Surrogate-model predictions

α-SnO (P4/nmm), Cl_i defect in the first coordination shell of the Sn_O substitutional defect; ML-estimated HSE06; association energy for Sn_O(0) + Cl_i(-1) → Sn_O–Cl_i(-1): 0.63 eV
HfZrO4 (Pc), substitutional Al on the Hf sublattice next to Sr in place of one Hf atom, an ordered alloy; ML-estimated HSE06; pair binding energy (Al_Hf(0) + Sr_Hf(0) → Al_Hf–Sr_Hf(0)): 1.42 eV
bixbyite In2O3, Mg on In's site next to Se on O's site; ML-estimated HSE06; energy lowering upon pairing, Mg_In(-1) + Se_O(+2) → Mg_In–Se_O(+1): 1.53 eV
polar orthorhombic HfO2, nearest-neighbor pair of a Li atom at an interstitial site and a V_O vacancy; ML-estimated HSE06; binding energy (Fermi level at the conduction band's bottom): 1.1 eV
tetragonal SrTiO3, extra, interstitial carbon atom beside sulfur substituting for oxygen; estimated HSE06; defect-pair binding energy for S_O(0) + C_i(0) → S_O–C_i(0): 0.27 eV
monoclinic ZrO2 (P21/c), Nb on Zr's site next to W on Zr's site; surrogate HSE06; pair binding energy (Nb_Zr(+1) + W_Zr(0) → Nb_Zr–W_Zr(+1)): 0.08 eV
germanium, Cr_i-Ni_i complex; surrogate HSE06; fixed-charge binding energy for Cr_i(+2) + Ni_i(0) → Cr_i–Ni_i(+2): 0.17 eV
β-Si3N4, nearest-neighbour configuration of an extra Mn atom between lattice sites and the Ga_N substitutional defect; ML-predicted HSE06; pair binding energy at total charge +2: 1.36 eV
zinc-blende GaAs, 1NN complex of Y substituting for Ga with Al at a site normally held by Ga; ML-estimated HSE06; association energy for Al_Ga(0) + Y_Ga(0) → Al_Ga–Y_Ga(0): 0.01 eV
α-Al2O3, Cl on O's site next to W on Al's site; ML-HSE06; association energy for Cl_O(+1) + W_Al(+2) → Cl_O–W_Al(+3): -0.7 eV
4H-SiC, single Ni interstitial and substitutional B on the C site side by side; surrogate HSE06; energy gain upon B_C(-1) + Ni_i(+1) → B_C–Ni_i(0): 1.26 eV
h-BN, H_i defect as a nearest neighbour of interstitial Cr; estimated HSE06; binding energy (positive if they attract) (Cr_i(+1) + H_i(0) → Cr_i–H_i(+1)): 3.19 eV
GaInO4Zn (P2/m), defect pair of the vanadium interstitial and Sb incorporated on the Zn sublattice, atomically ordered alloy; estimated HSE06 hybrid DFT; binding energy (positive if they attract) (Sb_Zn(+2) + vanadium_i(+2) → Sb_Zn–vanadium_i(+4)): -1.16 eV
rutile SnO2, Si_O-W_Sn complex; estimated HSE06; binding energy (positive if they attract) (between neutral defects): 2.31 eV
β-Ga2O3, nearest-neighbour configuration of Na substituting for Ga and a single H interstitial; ML-predicted HSE06; binding energy for E_F pinned at the conduction band's bottom: 1.4 eV
SiGe, ordered as zinc blende (the real alloy is random), I on Si's site next to N on Si's site; ML-predicted HSE06; defect-pair binding energy for I_Si(+1) + N_Si(+1) → I_Si–N_Si(+2): 0.86 eV
α-quartz SiO2, one F atom in place of a host O atom with the Na-on-Si substitution as its nearest neighbour; ML-estimated HSE06; binding energy (positive if they attract) (F_O(+1) + Na_Si(+1) → F_O–Na_Si(+2)): 1.58 eV
wurtzite AlN (P63mc), nearest-neighbour configuration of one Sn atom in place of a host Al atom and one Sb atom in place of a host Al atom; surrogate HSE06; binding energy in the neutral charge state: 0.63 eV
bixbyite Y2O3, C_Y-In_Y complex; ML-HSE06; binding energy with pair and constituents neutral: 0.58 eV
molybdenite (MoS2) (P63/mmc), nearest-neighbor pair of a molybdenum vacancy and a lanthanum atom occupying a molybdenum site; ML-predicted HSE06; energy released by the reaction La_Mo(0) + v_Mo(0) → La_Mo–v_Mo(0): 2.28 eV
rutile GeO2, F interstitial beside substitutional Al on the Ge sublattice; ML-estimated HSE06; binding energy (positive if they attract) (Fermi level at mid-gap): -0.18 eV
cubic BAs (F-43m), Mg substituting for B next to Nb substituting for B; ML-HSE06; stabilization energy of the pair in Mg_B(-1) + Nb_B(+2) → Mg_B–Nb_B(+1): 0.87 eV
hexagonal La2O3, interstitial chlorine beside a tin atom occupying a lanthanum site; ML-HSE06; binding energy, neutral complex from neutral partners: 2.4 eV
rock-salt MgO, complex of As replacing a Mg atom and In at a Mg site; ML-HSE06; association energy for As_Mg(-1) + In_Mg(+1) → As_Mg–In_Mg(0): 0.66 eV
bulk 2H-WS2, Al on W's site next to Ca on W's site; ML-estimated HSE06; binding energy associated with Al_W(-1) + Ca_W(0) → Al_W–Ca_W(-1): 1.01 eV
wurtzite GaN, Mg on Ga's site next to a vacancy of Ga; surrogate HSE06; binding energy of the neutral pair: 1.15 eV
silicon, Be_Si substitution paired with the Si vacancy; estimated HSE06; binding energy with pair and constituents neutral: 2.32 eV
wurtzite ZnO (P63mc), one N atom in an interstitial position directly beside Cu at a site normally held by Zn; ML-estimated HSE06; binding energy of the pair in charge state 0: 0.64 eV
rhombohedral LaAlO3, boron in place of one lanthanum atom paired with a Na_i interstitial; ML-HSE06; reaction energy gain for B_La(-2) + Na_i(+1) → B_La–Na_i(-1): 1.21 eV
zinc-blende InP, As on In's site next to N on P's site; ML-predicted HSE06; association energy for As_In(+1) + N_P(0) → As_In–N_P(+1): 0.28 eV
CuAu-I ordered InGaAs2 (P-4m2), La_Ga-H_i pair, an ordered alloy; estimated HSE06; equilibrium binding energy at the conduction band's bottom: 0.27 eV